Approximate values from a learned model for known or invented materials (not calculations).

monoclinic Sn6Te5S (C2/m) / ML-r2SCAN+rVV10 / bulk over shear modulus: 1.6
LaCo2O6 (P-31m) / ML-r2SCAN+U / bulk over shear modulus: 3.1